Surrogate-model predictions

When interstitial Zn diffusion in corundum Al2O3 (neutral) is calculated with estimated HSE, the migration barrier is 1.4 eV.
We ran surrogate HSE on the Te(O)–B(Hf) complex in ferroelectric orthorhombic HfO2 and found that its binding energy (positive if bound) for B(Hf)^+1 + Te(O)^+4 ⇌ (B(Hf)-Te(O))^+5 is 5.27 eV.